According to ML-r2SCAN+rVV10 shifted to the HSE06 gap, Mg$_2$HgHS$_2$Cl$_4$ in P-1 has a direct absorption onset at α = 10 μm⁻¹ of 4.50 eV.
At the ML-r2SCAN shifted to the HSE06 gap level, Ba$_6$NiO$_5$ in Cm shows a direct absorption onset at α = 10 μm⁻¹ of 2.09 eV.
At the ML-r2SCAN shifted to the HSE06 gap level, CaSrY4Cu2O10 in Pmc21 shows a direct absorption onset at α = 10 μm⁻¹ of 4.34 eV.
At the ML-r2SCAN+U shifted to the HSE06 gap level, V$_3$O(ClO$_4$)$_3$ in P2$_1$/m shows a direct absorption onset at α = 10 μm⁻¹ of 3.22 eV.
At the ML-r2SCAN shifted to the HSE06 gap + spin-orbit coupling level, LuY$_2$CuO$_6$ in P-1 shows a direct absorption onset at α = 10 μm⁻¹ of 2.75 eV.
At the ML-r2SCAN+rVV10 shifted to the HSE06 gap level, C$_6$H$_{17}$Cl$_3$ThS$_2$As$_2$ in P1 shows a direct absorption onset at α = 10 μm⁻¹ of 4.61 eV.
According to ML-r2SCAN+U shifted to the HSE06 gap, TlK2Cr2F11 in I4/mmm has a direct absorption onset at α = 10 μm⁻¹ of 6.30 eV.
According to ML-r2SCAN+rVV10 shifted to the HSE06 gap, Sr$_2$Pb$_2$TeSe$_3$ in I4/mmm has a direct absorption onset at α = 10 μm⁻¹ of 2.09 eV.
At the ML-r2SCAN+U shifted to the HSE06 gap level, alpha-calcium zinc phosphate shows a direct absorption onset at α = 10 μm⁻¹ of 7.45 eV.
According to ML-r2SCAN+rVV10 shifted to the HSE06 gap, Ba$_8$AuSb$_5$ in I-4 has a direct absorption onset at α = 10 μm⁻¹ of 1.50 eV.
According to ML-r2SCAN+rVV10 shifted to the HSE06 gap, InAlAs$_2$Se$_8$ in P222 has a direct absorption onset at α = 10 μm⁻¹ of 2.71 eV.
At the ML-r2SCAN+rVV10 shifted to the HSE06 gap level, diantimony pentaselenide in Fdd2 shows a direct absorption onset at α = 10 μm⁻¹ of 2.39 eV.
According to ML-r2SCAN+U shifted to the HSE06 gap, Li$_4$NiTiO$_6$ in C2 has a direct absorption onset at α = 10 μm⁻¹ of 3.45 eV.
According to ML-r2SCAN shifted to the HSE06 gap, RbYTi$_2$O$_6$ in C2/c has a direct absorption onset at α = 10 μm⁻¹ of 5.87 eV.
According to ML-r2SCAN shifted to the HSE06 gap, PbZn(PO$_4$)$_2$ in P2$_1$/c has a direct absorption onset at α = 10 μm⁻¹ of 3.81 eV.
At the ML-r2SCAN shifted to the HSE06 gap level, MgTiO3 in Cmcm shows a direct absorption onset at α = 10 μm⁻¹ of 4.47 eV.
At the ML-r2SCAN shifted to the HSE06 gap level, CaMg$_6$Zn$_2$Cd$_2$HgSe$_{12}$ in Cc shows a direct absorption onset at α = 10 μm⁻¹ of 3.48 eV.
At the ML-r2SCAN shifted to the HSE06 gap + spin-orbit coupling level, SrZrTe3 in C2/m shows a direct absorption onset at α = 10 μm⁻¹ of 1.51 eV.
According to ML-r2SCAN+rVV10 shifted to the HSE06 gap, SrBe$_2$As$_2$ in P-3m1 has a direct absorption onset at α = 10 μm⁻¹ of 2.76 eV.
According to ML-r2SCAN+U shifted to the HSE06 gap, Zn3Cr2Ni(PO4)6 in P1 has a direct absorption onset at α = 10 μm⁻¹ of 1.33 eV.
At the ML-r2SCAN+rVV10 shifted to the HSE06 gap level, BeHBr in Cmc2$_1$ shows a direct absorption onset at α = 10 μm⁻¹ of 6.79 eV.
At the ML-r2SCAN+rVV10 shifted to the HSE06 gap level, Ho$_2$BeS$_4$ in Fd-3m shows a direct absorption onset at α = 10 μm⁻¹ of 3.89 eV.
At the ML-r2SCAN shifted to the HSE06 gap level, NaRaTiNbO$_6$ in F-43m shows a direct absorption onset at α = 10 μm⁻¹ of 3.87 eV.
At the ML-r2SCAN+rVV10 shifted to the HSE06 gap level, NaLiZnGeS4 in Pna21 shows a direct absorption onset at α = 10 μm⁻¹ of 4.38 eV.
At the ML-r2SCAN shifted to the HSE06 gap level, strontium gallate in Cmcm shows a direct absorption onset at α = 10 μm⁻¹ of 5.30 eV.
At the ML-r2SCAN+U shifted to the HSE06 gap level, Ga2MgMnO6 in P21/c shows a direct absorption onset at α = 10 μm⁻¹ of 4.16 eV.
According to ML-r2SCAN shifted to the HSE06 gap, Cs$_3$Li$_2$F$_9$ in P-3m1 has a direct absorption onset at α = 10 μm⁻¹ of 3.01 eV.
According to ML-r2SCAN shifted to the HSE06 gap, Na2LiCrF6 in Fm-3m has a direct absorption onset at α = 10 μm⁻¹ of 8.49 eV.
According to ML-r2SCAN+rVV10 shifted to the HSE06 gap, AgGaO2 in P21 has a direct absorption onset at α = 10 μm⁻¹ of 3.55 eV.
At the ML-r2SCAN+U shifted to the HSE06 gap level, strontium tellurate in P2$_1$/c shows a direct absorption onset at α = 10 μm⁻¹ of 5.26 eV.
According to ML-r2SCAN shifted to the HSE06 gap, Na$_4$In$_3$AsS$_8$ in R-3m has a direct absorption onset at α = 10 μm⁻¹ of 3.13 eV.
At the ML-r2SCAN+rVV10 shifted to the HSE06 gap level, Rb$_2$TiSe$_3$ in Cmcm shows a direct absorption onset at α = 10 μm⁻¹ of 2.00 eV.